Estimated by a model fitted to DFT

Calculations on LaNi2(100)/trigonal GeO2(01-11) with ML-r2SCAN+rVV10 (remark: this method failed a lab check: work of separation) yield a work of separation of 3.56 J/m².
With ML-r2SCAN+rVV10, we obtain for Ta5Ge3(110)/B6P(0001) (remark: this method failed a lab check: work of separation) a work of separation of 4.12 J/m².
Calculations on YSe(100)/NdS(100) with ML-r2SCAN+rVV10 yield a work of separation of 1.39 J/m².
With ML-r2SCAN+rVV10, we obtain for Pt2Ge(11-21)/NbP(101) a work of separation of 3.17 J/m².
With ML-r2SCAN+rVV10, we obtain for Zr3GeO8(001)/SrSe(100) a work of separation of 0.55 J/m².
With ML-r2SCAN+rVV10, we obtain for InP(110)/NaYS2(10-14) a work of separation of 0.61 J/m².
Calculations on CaAl4O7(100)/trigonal La2O3(0001) with ML-r2SCAN+rVV10 yield a work of separation of 1.35 J/m².
Calculations on Pm-3m Ba3SnO(100) on P213 ZrOS(110) with ML-r2SCAN+rVV10 (remark: this method failed a lab check: work of separation) yield a work of separation of 1.52 J/m².
With ML-r2SCAN+rVV10, we obtain for TiAl(101) on Zr-terminated Zr2SnC(0001) (remark: this method has passed no lab check, and failed one on pairs that react) a work of separation of 3.63 J/m².
With ML-r2SCAN+rVV10, we obtain for Cr3C(011)/AlN(10-10) (remark: this method failed a lab check: work of separation) a work of separation of 3.34 J/m².
Calculations on hexagonal CdSe(11-20)/CdSnAs2(110) with ML-r2SCAN+rVV10 yield a work of separation of 0.47 J/m².
With ML-r2SCAN+rVV10, we obtain for Cmcm Pd3S(001) on I4/mmm WSi2(101) a work of separation of 3.15 J/m².
Calculations on AlInP2(100) [zincblende (110)]/SiGe(110) with ML-r2SCAN+rVV10 yield a work of separation of 2.55 J/m².
Calculations on TbMg(111)/NdCd(100) with ML-r2SCAN+rVV10 yield a work of separation of 1.9 J/m².
With ML-r2SCAN+rVV10, we obtain for Fm-3m Cu(100) on F-43m CdS(100) (remark: this method failed a lab check: work of separation) a work of separation of 1.97 J/m².
With ML-r2SCAN+rVV10, we obtain for Y3Ge4(001)/TbHg(100) a work of separation of 2.34 J/m².
Calculations on Hf(10-11)/LaH2(110) with ML-r2SCAN+rVV10 yield a work of separation of 1.9 J/m².
With ML-r2SCAN+rVV10, we obtain for Fm-3m YSe(100) on I41/amd ZrSiO4(110) (remark: this method failed a lab check: work of separation) a work of separation of 0.85 J/m².
With ML-r2SCAN+rVV10, we obtain for ScVO4(100)/Nd2O2S(0001) a work of separation of 1.04 J/m².
With ML-r2SCAN+rVV10, we obtain for R-3m KErS2(10-14) on Fm-3m SrF2(110) a work of separation of 0.78 J/m².
Calculations on Nb(110) on MoO2(−101) with ML-r2SCAN+rVV10 (remark: this method has passed no lab check, and failed one on pairs that react) yield a work of separation of 3.35 J/m².
Calculations on Ni3Se2(01-12)/hexagonal Co(0001) with ML-r2SCAN+rVV10 yield a work of separation of 2.06 J/m².
Calculations on Ba3As2O8(0001)/hexagonal BN(0001) with ML-r2SCAN+rVV10 yield a work of separation of 0.37 J/m².
With ML-r2SCAN+rVV10, we obtain for Ni(100)/ScRh3(110) a work of separation of 3.94 J/m².